# Values estimated by a neural network (not calculations)

compound  symmetry  theory  remark  estimated Eg [eV]
Ga2 Ge1 O5  C2/c, No. 15  ML-HSE06 hybrid DFT  -  4.43
In3 O7 V1  Cmcm, No. 63  ML-HSE06 hybrid DFT  -  2.70
B4 In3 Nd1 O12  R32, No. 155  ML-HSE06 hybrid DFT  4f levels left out  5.22
AlIrP  Pnma  ML-HSE06 hybrid DFT  -  0.00
Na3Ca2SbO6  C2/m  ML-GW (G0W0 from r2SCAN)  -  5.67
C5H6CdCl3N3O2  C2/c, No. 15  ML-HSE06 hybrid DFT  -  4.20
B1 Li1 O8 Se2  P21, No. 4  ML-HSE06 hybrid DFT  -  5.92
BaSrY2Ag2Cl12  P2/c  ML-HSE06 hybrid DFT  -  5.01
Ag3 S3 Sc1  R-3, No. 148  ML-HSE06 hybrid DFT  -  2.07
Be2 Ge3 N8 Ra3 Sr1  P-1, No. 2  ML-DD-r2SCANH  -  3.46
Ba1 La2 O5 Sc1  Immm, No. 71  ML-HSE06 hybrid DFT  -  0.00
Ag10 Cl22 Cr2 Mn1 Sr2  P-1, No. 2  ML-HSE06 hybrid DFT  -  1.97
Be1 Sb2 Sr2  Ibam, No. 72  ML-HSE06 hybrid DFT  -  0.84
Cu1 La1 O3 Rb1  C2/m, No. 12  ML-GW (G0W0 from r2SCAN)  -  2.43
B1 Ge1 Li1 O4  I-4, No. 82  ML-GW (G0W0 from r2SCAN)  -  8.23
Cl1 O4 Th1 V1  C2/m, No. 12  ML-GW (G0W0 from r2SCAN)  -  4.93